Estimated by a model fitted to DFT

Task: estimate the estimated r²SCAN+rVV10 result for P-62m SrP(10-10) on Pmc21 AlInN2(100) [wurtzite (11-20)].
Answer: W_sep 1.5 J/m2

Task: estimate the estimated r²SCAN+rVV10 result for I4_1/amd TbAsO4(100) on top of I-42m Zr3GeO8(103).
Answer: W_sep 1.25 J/m2

Q: What does estimated r²SCAN+rVV10 give for P42/mnm TaO2(110) on P21/c La2Si2O7(001) (remark: this method failed a lab check: work of separation)?
A: The W_sep is 1.4 J/m2.

Task: estimate the estimated r²SCAN+rVV10 result for P6_3/mmc Mo2GaC(0001) on top of Pm-3m Rb3AuO(110) (remark: this method failed a lab check: work of separation).
Answer: W_sep 0.57 J/m2

Task: estimate the estimated r²SCAN+rVV10 result for Fm-3m Pd(111) on top of I-43d Y2C3(110).
Answer: W_sep 3.36 J/m2

Task: estimate the estimated r²SCAN+rVV10 result for Immm RbO(011) on R-3c NaNO3(10-11).
Answer: W_sep 0.47 J/m2

Task: estimate the estimated r²SCAN+rVV10 result for P4/mmm Ba2Nb5O9(001) on top of Cmcm HfSi2(010).
Answer: W_sep 1.93 J/m2

Task: estimate the estimated r²SCAN+rVV10 result for P4_132 Ta3Al2C(100) on top of R-3m B(01-12) (remark: this method failed a lab check: work of separation).
Answer: W_sep 4.36 J/m2

Q: What does estimated r²SCAN+rVV10 give for Pm-3m LaZn(100) on top of I4/mmm Ba2ZrO4(001) (remark: this method failed a lab check: work of separation)?
A: The W_sep is 1.24 J/m2.

Q: What does estimated r²SCAN+rVV10 give for P63mc InN(10-10) on R-3c AlF3(01-12)?
A: The W_sep is 0.43 J/m2.

Q: What does estimated r²SCAN+rVV10 give for Pm-3m PrMg(110) on Pm-3n Nb3Ge(100)?
A: The W_sep is 2.62 J/m2.

Task: estimate the estimated r²SCAN+rVV10 result for Pm-3m MgAg(111) on top of P6_3/mmc Re(10-10).
Answer: W_sep 2.93 J/m2